monoclinic SiBr2Cl (C2/m, No. 12) by ML-HSE06 hybrid DFT => optical permittivity ε_opt 2.82
tetragonal NdMnAsO (P4/nmm, No. 129) by ML-r2SCAN meta-GGA => optical permittivity ε_opt 9.1
monoclinic MnPO4·H2O (C2/c, No. 15) by ML-HSE06 hybrid DFT => optical permittivity ε_opt 3.13
rhombohedral Fe2(CN2)3 (R-3c, No. 167) by ML-r2SCAN and HSE06 => optical permittivity ε_opt 5.15
orthorhombic In2AlAsP2 (Cmc2_1, No. 36) by ML-r2SCAN meta-GGA => ε_elec from r2SCAN 9.2
orthorhombic praseodymium aluminate (Pnma, No. 62) by ML-r2SCANh => optical permittivity ε_opt 4.06
orthorhombic Mn(NH3)FO3 (Pna2_1, No. 33) by ML-HSE06 hybrid DFT => optical permittivity ε_opt 2.74
tetragonal TlCuZn14S16 (I-42m, No. 121) by ML-r2SCAN meta-GGA => ε_elec from r2SCAN 6.23
rhombohedral Am2NiMnO6 (R-3, No. 148) by ML-PBEsol+U => optical permittivity ε_opt 9.3
Sr2GaAlS5 (Cmc21) by ML-HSE06 hybrid DFT => optical permittivity ε_opt 4.99
hexagonal RbCaPO4 (P6_3, No. 173) by ML-r2SCAN meta-GGA => optical permittivity ε_opt 2.44
triclinic Sr2Li3B5H3IO16 (P-1, No. 2) by ML-r2SCAN meta-GGA => ε_elec from r2SCAN 2.78
rhombohedral Ti3Be2Cd2NiO11 (R-3m, No. 166) by ML-r2SCAN meta-GGA => ε_elec from r2SCAN 5.23
triclinic Y4CaFe3O12 (P-1, No. 2) by ML-HSE06 hybrid DFT => optical permittivity ε_opt 5.67
tetragonal Ag4SiTe4 (I-42m, No. 121) by ML-HSE06 hybrid DFT => optical permittivity ε_opt 8.8
monoclinic Al2InGaSe6 (C2/m, No. 12) by ML-r2SCAN meta-GGA => ε_elec from r2SCAN 6.34
tetragonal potassium calcium chloride (P4/mbm, No. 127) by ML-HSE06 hybrid DFT => optical permittivity ε_opt 2.50
La3BeCrS7 (P63) by ML-r2SCANh => optical permittivity ε_opt 6.42
triclinic C16H12FNO2S (P-1, No. 2) by ML-r2SCAN and r2SCAN+rVV10 => optical permittivity ε_opt 3.04
monoclinic Na24SeS7F8 (Pm, No. 6) by ML-r2SCAN meta-GGA => optical permittivity ε_opt 2.96
triclinic SrFe9Te4P6Pb9O46 (P1, No. 1) by ML-r2SCAN meta-GGA => optical permittivity ε_opt 4.77
Na4CaSi2Te6 (C2) by ML-r2SCAN and r2SCAN+rVV10 => optical permittivity ε_opt 5.63
LiPN2 (I-42d) by ML-r2SCANh => optical permittivity ε_opt 3.90
monoclinic CaZnB2O5 (C2, No. 5) by ML-r2SCAN meta-GGA => optical permittivity ε_opt 2.98
triclinic ZrNO4 (P-1, No. 2) by ML-r2SCAN and r2SCAN+rVV10 => optical permittivity ε_opt 3.64
monoclinic Ti4Ga9Cu3O24 (P2_1, No. 4) by ML-r2SCAN meta-GGA => ε_elec from r2SCAN 5.04
tetragonal ordered SrTe0.2S0.8 (I4, No. 79) by ML-HSE06 hybrid DFT => optical permittivity ε_opt 4.53
rhombohedral YZnPO (R-3m, No. 166) by ML-r2SCAN meta-GGA => ε_elec from r2SCAN 7.56
Sr3SiO5 (R3m) by ML-r2SCAN meta-GGA => ε_elec from r2SCAN 3.09
rhombohedral FeZr3F15 (R-3c, No. 167) by ML-HSE06 hybrid DFT => optical permittivity ε_opt 2.62
tetragonal RbBaNbTe4 (I-4, No. 82) by ML-r2SCAN meta-GGA => ε_elec from r2SCAN 6.82
monoclinic aluminum metaphosphate (C2/c, No. 15) by ML-r2SCAN meta-GGA => optical permittivity ε_opt 2.46